Properties predicted by machine learning for real and hypothetical materials (not simulated directly)

According to ML-r²SCAN, Mo2Zn2Al7 (C2/m) has a reflectance (λ = 450 nm) of 49 %.
At the ML-r²SCAN level, Ag2Co2Sc (I4/mmm, #139) shows a reflectance (λ = 450 nm) of 55 %.
At the ML-r²SCAN level, V2Ga3Ni3B2Pt4 (Cmmm, #65) shows a reflectance (λ = 450 nm) of 51 %.
At the ML-r²SCAN level, Te2Pd5Au5Se3 (P6/m) shows a reflectance (λ = 450 nm) of 46 %.
At the ML-r²SCAN level, RuNi2ScC (P4/mmm, #123) shows a reflectance (λ = 450 nm) of 46 %.
At the ML-r²SCAN level, In3Au4YCa2 (P-4m2, #115) shows a reflectance (λ = 450 nm) of 56 %.
According to ML-r²SCAN, Ga6InZn6Si6 (R-3, #148) has a reflectance (λ = 450 nm) of 73 %.
According to ML-r²SCAN, Ru2NdB2 (Fddd, #70) has a reflectance (λ = 450 nm) of 49 %.
According to ML-r²SCAN, Pd6La3As4P2 (Immm, #71) has a reflectance (λ = 450 nm) of 42 %.
At the ML-r²SCAN level, Mg4Pt2GeSi (P-6m2) shows a reflectance (λ = 450 nm) of 49 %.
According to ML-r²SCAN+U, InCo3Sr4O12 (Im-3m, #229) has a reflectance (λ = 450 nm) of 32 %.
At the ML-r²SCAN level, Pd5Zr (P6/mmm, #191) shows a reflectance (λ = 450 nm) of 60 %.